The numbers that follow are not calculations or measurements: all are machine-learned estimates of what the specified method would give. Some random noise has been added.

Next is interstitial Mn next to interstitial Zr in monoclinic ZrO2 (P21/c), where ML-predicted HSE06 puts the binding energy of the complex for neutral pair from neutral constituents (positive = bound) at about 0.78 eV.
With ML-predicted HSE06, the E_bind (energy cost of separating the pair) for neutral defects for the Cl interstitial complexed with a missing N atom in sinoite (disilicon dinitride oxide) is 4.7 eV.
For the complex binding energy for neutral pair from neutral constituents (energy cost of separating the pair) for Cr at an interstitial site next to a W self-interstitial (Cr_i–W_i) in tungstenite (WS2) (P63/mmc, no. 194), the ML-predicted HSE06 value is 1.6 eV.
Within ML-predicted HSE06, the pairing energy (positive if bound) for neutral pair from neutral constituents for a pair made of a Re-on-In substitution and an Y-on-In substitution in bixbyite In<sub>2</sub>O<sub>3</sub> (Ia-3, No. 206) comes to about 0.3 eV.
System: B on Cd's site next to Li on Cd's site in zinc-blende CdTe (F-43m); functional: ML-predicted HSE06; association energy (neutral pair from neutral constituents, > 0 is attractive): about 1.5 eV.
As for a pair made of a substitutional Mn impurity at the Sr site and a substitutional Cd impurity at the Sr site in antiferrodistortive strontium titanium trioxide, the E$_{b}$ (positive if bound) for neutral defects with ML-predicted HSE06 comes out at 0.4 eV.
Within ML-predicted HSE06, the binding energy (positive if they attract) (between neutral defects) for Si on O's site next to Te on O's site in HfO2 (Pca21) comes to about 0.6 eV.
ML-predicted HSE06 | a Pd–Cl defect pair (Pd_i–Cl_O) in anatase TiO2 (I4_1/amd) | binding energy (positive if they attract) (between neutral defects) | -0.1 eV
